Output of a DFT surrogate for possibly hypothetical materials

ML-r²SCAN+rVV10 gives C7H9Cl2GaN [C2/m] an electron effective mass of 6.8 mₑ.
ML-r2SCAN predicts that AuIr(SeO4)2 [C2/m] has an electron effective mass of 0.79 mₑ.
ML-r2SCAN gives PrZr₂F₁₁ [Ibam] an electron effective mass of 3.2 mₑ.
ML-r²SCAN+rVV10 predicts that Ag₂MgGeS₄ [Pmn2₁] has an electron effective mass of 0.239 mₑ.
ML-r²SCAN+rVV10 predicts that Ca₄AsI₅ [C2/m] has an electron effective mass of 0.52 mₑ.
ML-r²SCAN+rVV10 predicts that Tl₂PdF₆ [Fm3̄m] has an electron effective mass of 1.43 mₑ.
ML-r²SCAN+rVV10 predicts that C5H5BrClAs [Pca21] has an electron effective mass of 3.0 mₑ.
ML-r²SCAN+rVV10 predicts that SrGaAlO₄ [P4/nbm] has an electron effective mass of 0.41 mₑ.
ML-r2SCAN gives Li2Tl(CO3)(NO4) [P21/m] an electron effective mass of 1.08 mₑ.
ML-r²SCAN+rVV10 predicts that Rb₆Gd₂Sc₃U₃At₂Se₁₄ [Pmn2₁] has an electron effective mass of 1.18 mₑ.
ML-r2SCAN predicts that Ti3Sn5Te2Se15 [P21/c] has an electron effective mass of 0.94 mₑ.
ML-r2SCAN predicts that RbLuO2 [R-3m] has an electron effective mass of 0.54 mₑ.
ML-r2SCAN gives Sr₃Ce₂HfO₉ [Cmc2₁] an electron effective mass of 48 mₑ.
ML-r2SCAN gives Rb₂GdYO₄ [P3̄m1] an electron effective mass of 0.69 mₑ.
ML-r²SCAN+rVV10 predicts that Ba3Sr2Ag10S10 [P3m1] has an electron effective mass of 0.30 mₑ.
ML-r²SCAN+rVV10 gives GaH₂P₃O₁₀·2H₂O [P2/c] an electron effective mass of 0.54 mₑ.
ML-r2SCAN gives RbAgMg2F6 [P4/mmm] an electron effective mass of 0.58 mₑ.
ML-r²SCAN+rVV10 predicts that Rb2Na2Ca3BeCl12 [P1] has an electron effective mass of 0.49 mₑ.
ML-r2SCAN predicts that Li₂Ca₂SiTe [Pmc2₁] has an electron effective mass of 0.39 mₑ.
ML-r2SCAN gives SrYCuAlO₅ [Pbcm] an electron effective mass of 1.30 mₑ.
ML-r²SCAN+rVV10 predicts that C5H5BrClP [Pca21] has an electron effective mass of 3.7 mₑ.
ML-r²SCAN+rVV10, without spin-orbit coupling, over all directions gives Pt₂GaSe₅F [P3̄m1] an electron effective mass of 0.38 mₑ.
ML-r²SCAN+U predicts that SrMn(CO3)2 [R32] has an electron effective mass of 1.39 mₑ.
ML-r2SCAN gives ZrAuIn [F4̄3m] an electron effective mass of 0.50 mₑ.
ML-r²SCAN+rVV10 predicts that Cs₂CdI₂Br₂ [Cmmm] has an electron effective mass of 0.46 mₑ.
ML-r²SCAN+rVV10 predicts that Ba2HBr2F [P-4m2] has an electron effective mass of 0.62 mₑ.
ML-r²SCAN+rVV10 gives Ca2InGaSe5 [Cmc21] an electron effective mass of 0.32 mₑ.
ML-r²SCAN+rVV10 predicts that Na₃USn₂Te₆ [C2/m] has an electron effective mass of 6.7 mₑ.
ML-r2SCAN gives BiAsO3 [P213] an electron effective mass of 1.68 mₑ.
ML-r²SCAN+rVV10 predicts that Pb₃In₄O₁₂ [P1̄] has an electron effective mass of 0.171 mₑ.
ML-r²SCAN+rVV10 predicts that Mg₃CdGe₂S₆ [Pmn2₁] has an electron effective mass of 0.49 mₑ.
ML-r²SCAN+rVV10 predicts that Ba3H6I8Br4 [Fddd] has an electron effective mass of 0.78 mₑ.